Properties predicted by machine learning for materials that may not exist:

Within ML-HSE06, a (0 0 1)-oriented surface of Cs2ThS3 (C2/m, no. 12) (from the bulk band edges) is found to have an ionization potential (IP) of 3.0 eV.

Within ML-r²SCAN, amorphous Cu–Co–La–B (31 at.% Cu, 22 at.% Co, 15 at.% La and 32 at.% B) (remark: a learned potential made the glass) is found to have a mass density of 7.2 g/cm³.

Within ML-r²SCAN, a (1 0 -1)-oriented surface of La2Mg2Ru (C2/c, no. 15) is found to have an electron work function of 2.9 eV.

Within ML-r²SCAN, a (1 1 0)-oriented surface of W2Fe5B4 (C2/m, no. 12) is found to have an electron work function of 4.7 eV.

amorphous ZrAlSiON (28 at.% Zr, 9.6 at.% Al, 2.4 at.% Si, 30 at.% O and 30 at.% N) was studied in ML-r²SCAN (remark: a learned potential made the glass), where its total dielectric constant (electronic + ionic) equals 24.

FrNiP3O9 (R32) was studied in ML-r2SCAN+U, where its conduction-band effective mass equals 27 m₀.

amorphous Al47Y27Sc14Si12 oxide was studied in an ML model of a learned potential, where its mass density equals 3.7 g/cm³.

Within ML-r2SCAN+U and HSE06, Mn2O3F (Amm2, no. 38) is found to have an ε_∞ of 5.9.

Within ML-r2SCAN+rVV10 with HSE06 band edges, a Tb (0001) contact to AlN (0001)A (remark: this method failed a lab check; 4f levels left out) is found to have an electron Schottky barrier of 2.8 eV.

MnCr3W4O16 (Pca2_1, no. 29) was studied in ML-PBEsol+U, where its ε(0) equals 20.

Within ML-r2SCAN with HSE06's shift, amorphous Si66Ge23Sc11 oxide (remark: a learned potential made the glass; this method failed a lab check) is found to have a predicted E_Tauc of 6.0 eV.

Within ML-r2SCAN on a learned potential's paths, O vacancy hopping in CaRhO3 (P2_1/m, no. 11) (path: the easiest) is found to have a migration barrier of 1.3 eV.

Within ML-r²SCAN, a neutral O-site vacancy in Yb3SmPt2Ru2O14 (C2/m, no. 12) (oxygen-rich environment) is found to have an E_f of 2.6 eV.

single-layer MoSe2 supported on ZrSiS was studied in ML-r2SCAN+rVV10, where its work of adhesion W_adh for rigid separation equals 0.3 J/m2.

The (11-22) surface of Mg6B2S (P-6m2) was studied in ML-r²SCAN, where its surface energy per unit area equals 0.8 J/m2.

S substituting for P in Zn2GeSiP4 (I-4, no. 82) was studied in ML-r2SCAN with HSE06 band edges (remark: further charges may be stable), where its (0/1-) thermodynamic transition level above the valence band edge equals 1.7 eV.

Within ML-r2SCAN+rVV10, NaAlBr4 (I-4) is found to have an enthalpy of formation of -1.5 eV per atom.

H interstitial migration in CeCsSnH (Pnma, no. 62) (path: the easiest) was studied in ML-r2SCAN on a learned potential's paths, where its migration barrier equals 0.4 eV.

Within ML-r2SCAN+rVV10 with HSE06 band edges, single-layer Bi2Se3 supported on Cd (10-10) (remark: this method failed a lab check) is found to have an electron Schottky barrier of -0.8 eV.

amorphous As–Sb–Te–S (27 at.% As, 37 at.% Sb, 23 at.% Te and 13 at.% S) was studied in ML-r2SCAN with HSE06's shift (remark: a learned potential made the glass; this method failed a lab check), where its predicted E_Tauc equals 0.6 eV.

amorphous AlBaON (34.6 at.% Al, 11.5 at.% Ba, 34.4 at.% O and 19.4 at.% N) was studied in ML-r²SCAN (remark: a learned potential made the glass), where its total dielectric constant (electronic + ionic) equals 11.

Within ML-RPBE, the (110) surface of In3GeO6 (Ia-3) is found to have a ΔE_N (RPBE) of 1.8 eV.

Within ML-r²SCAN, a neutral O-site vacancy in ErInO3 (Pbcm, no. 57) (oxygen-rich environment) is found to have an E_f of 4.5 eV.

Within ML-r2SCAN+rVV10, CsBeCrS3 (Cmcm) is found to have an average lattice thermal conductivity κ_L at 300 K without isotope scattering (Boltzmann transport equation, r2SCAN) of 6 W/(m·K).

Within ML-r²SCAN, YCrAs3 (Pbcm, no. 57) is found to have an enthalpy of formation of -0.8 eV per atom.

Within ML-HSE06, Na2SnGeP2 (Pmn21) is found to have a predicted band gap of 1.1 eV.

AgTa0.25Nb0.75O3/LaAl0.25Sc0.75O3 on Sr0.5Pb0.5Sn0.75Ti0.25O3(001) was studied in an ML model of a dielectric-dependent hybrid with spin–orbit coupling (remark: this method failed a lab check), where its E_c(LaAl0.25Sc0.75O3) - E_c(AgTa0.25Nb0.75O3) equals 3.1 eV.

Within ML-r²SCAN, Ba11ZnGe24 (Pmm2) is found to have a compression modulus of 36 GPa.

Within ML-r2SCAN+rVV10, amorphous indium silicon germanium oxide (Si/(In+Si+Ge) = 0.29, Ge/(In+Si+Ge) = 0.16) (remark: a learned potential made the glass) is found to have a mass density of 5.1 g/cm³.

a ScP/AlGaN2 (0001) Schottky junction was studied in ML-r2SCAN with HSE06 band edges (remark: this method failed a lab check), where its electron Schottky barrier equals 1.9 eV.

Within an ML model of a dielectric-dependent hybrid with spin–orbit coupling, the interface of YGaO3 with PbHfO3, pseudomorphic on SrTiO3(001) (remark: this method failed a lab check) is found to have an E_v(YGaO3) - E_v(PbHfO3) of -1.0 eV.

Within ML-r2SCAN+rVV10, single-layer α-In2Se3 (tetrahedral In down) supported on Au (110) is found to have a work of adhesion W_adh for rigid separation of 0.6 J/m2.